ordered CdGeSb0.5P1.5 (C2), germanium antisite on the cadmium site, in the growth that favours it most; ML-r²SCAN with HSE06 band edges (remark: further charges may be stable); midgap formation energy 1.19 eV
Mg4P6ON12 (I-43m), silicon at an interstitial site, in the growth that favours it most; ML-r²SCAN with HSE06 band edges (remark: further charges may be stable); midgap formation energy 6.18 eV